## Sr3AlReSiP4 (Cmmm, orthorhombic)
ML-r²SCAN+rVV10 results
remark: without LO-TO splitting
ω_max(Γ): 500 cm-1

## NbReO4 (R-3m)
ML-r²SCAN+U results
remark: without LO-TO splitting
ω_max(Γ): 766 cm-1

## Rb7GdCr3HgS9 (P4212, tetragonal)
ML-r²SCAN+rVV10 results
remark: without LO-TO splitting
ω_max(Γ): 392 cm-1

## Fr2GeF6 (P-3m1, trigonal)
ML-r2SCAN meta-GGA results
remark: without LO-TO splitting
ω_max(Γ): 587 cm-1

## ScGaHfO5 (Cc, monoclinic)
ML-r2SCAN meta-GGA results
remark: without LO-TO splitting
ω_max(Γ): 769 cm-1

## BeTaBO5 (P4/nmm, tetragonal)
ML-r²SCAN+rVV10 results
remark: without LO-TO splitting
ω_max(Γ): 1111 cm-1

## Na2CdPt2O6 (Fm-3m, cubic)
ML-r2SCAN meta-GGA results
remark: without LO-TO splitting
ω_max(Γ): 598 cm-1

## Ca2Ge (I4/mmm, tetragonal)
ML-r²SCAN+rVV10 results
remark: without LO-TO splitting
ω_max(Γ): 221 cm-1